# Surrogate-model predictions for possibly hypothetical materials (not first-principles results)

Ag(111) on a BeO(101̄0) (wurtzite type) substrate / ML-r²SCAN+rVV10 (remark: this method failed a lab check) / work of separation (WoS): 0.55 J/m^2
Pb(111) on a MgGa₂O₄(001) (spinel type) substrate / ML-r²SCAN+rVV10 (remark: this method failed a lab check) / work of separation (WoS): 0.45 J/m^2
AgMg(110) on a BaO-ended BaSnO₃(001) (cubic perovskite type) substrate / ML-r²SCAN+rVV10 (remark: this method failed a lab check) / work of separation (WoS): 0.71 J/m^2
Pt(001) on a WC-ended W₂C(110) (ζ-Fe2N type) substrate / ML-r²SCAN+rVV10 (remark: this method failed a lab check) / work of separation (WoS): 4.87 J/m^2
W(110) on a Sc-ended ScB₂(0001) (aluminium diboride type) substrate / ML-r²SCAN+rVV10 (remark: this method failed a lab check) / work of separation (WoS): 4.11 J/m^2
Ti(0001) on a Ti-ended Ti₅Si₃(101̄1) (Mn5Si3 type) substrate / ML-r²SCAN+rVV10 (remark: this method failed a lab check) / work of separation (WoS): 3.99 J/m^2
Cu₃Au(111) on a NbN(110) (rock salt type) substrate / ML-r²SCAN+rVV10 (remark: this method failed a lab check) / work of separation (WoS): 2.75 J/m^2
Sb(0001) on a BN(0001) (layered boron nitride structure) substrate / ML-r²SCAN+rVV10 (remark: this method failed a lab check) / work of separation (WoS): 0.27 J/m^2
CuPd(110) on a Nb₂C(0001) (anti-CdI2 type) substrate / ML-r²SCAN+rVV10 (remark: this method failed a lab check) / work of separation (WoS): 4.69 J/m^2
Sb(0001) on a NbN(001) (rock salt type) substrate / ML-r²SCAN+rVV10 (remark: this method failed a lab check) / work of separation (WoS): 0.90 J/m^2
Al(111) on a Nb-ended Nb₂AlC(0001) (211 MAX type) substrate / ML-r²SCAN+rVV10 (remark: this method failed a lab check) / work of separation (WoS): 4.03 J/m^2
Ir(111) on a C(0001) (graphite structure) substrate / ML-r²SCAN+rVV10 (remark: this method failed a lab check) / work of separation (WoS): 0.56 J/m^2